# A fitted model's guesses for known or invented materials (not simulated directly)

orthorhombic Fr-Hg-Sr compound FrHgSr5 (#74) was studied in ML-HSE, where its estimated band gap equals 0.00 eV. amorphous SiO2/HfO2 with a mixed-oxide dipole layer (50% Sr, 50% Ga) was studied in ML-r²SCAN (remark: a learned potential made the glass; this method failed a lab check; the HfO2 is largely crystalline), where its threshold voltage shift equals -0.616 V. Within ML-r²SCAN, the (401) face of monoclinic Ac4Ta6Ti3In2O30 (#12) is found to have an E_vac − E_VBM of 6.58 eV. Within ML-r²SCAN, tetragonal Mn5Nb2V3Co5Ir25 (#87) is found to have a compression modulus of 279 GPa. Within ML-r²SCAN, V2CuPd6 (C2/m) is found to have an estimated band gap of 0.00 eV. Within ML-r²SCAN, hexagonal Nb-Rh-Ga compound Nb2Rh3Ga (#194) is found to have a plasma frequency ωp of 3.73 eV. Within an ML model of a dielectric-dependent hybrid + SOC, the PbSnO3/BaSn0.5Zr0.5O3 heterojunction, (001) orientation, at the in-plane lattice constant of Ba0.5Pb0.5HfO3 (remark: this method failed a lab check) is found to have a conduction band offset Ec(BaZr0.5Sn0.5O3) − Ec(PbSnO3) of 2.74 eV. Within ML-r2SCAN with hybrid band edges, GaSb with an a-P0.8In0.2O2.3 overlayer (remark: a learned potential made the glass; this method failed a lab check) is found to have a conduction band discontinuity (P0.8In0.2O2.3 minus GaSb) of 3.02 eV. Within ML-r2SCAN+rVV10, the (210) face of cubic Sc4N3 (scandium nitride) (#221) is found to have a work function of 2.85 eV. Within ML-HSE, the Li_{i} defect in tetragonal CuO (copper oxide) (#136) (remark: further charges may be stable) is found to have an ε(+1/0) − Ev of 2.15 eV. Within ML-r2SCAN+U, monoclinic CuPoSO6 (#15) is found to have an estimated band gap of 1.80 eV. Within ML-r²SCAN, amorphous SiO2-Li2O-Al2O3 (molar ratio 94.7:2.6:2.6) (remark: a learned potential made the glass) is found to have a static k value of 4.11. filled skutterudite KCo4Sb12 was studied in ML-r²SCAN, where its compression modulus equals 82 GPa. Within ML-r2SCAN with HSE06 band edges, CuS2 on Ge(111) (remark: this method failed a lab check) is found to have an Ec − EF at the interface of 0.38 eV. The Ru_{Si} defect in cubic RuLu6Si2O9 (#225) was studied in ML-HSE (remark: further charges may be stable), where its ε(0/−1) − Ev equals 0.73 eV. The (001) face of orthorhombic Ag2TaOBr5 (#62) (from the bulk band edges) was studied in ML-HSE, where its E_vac − E_VBM equals 7.08 eV.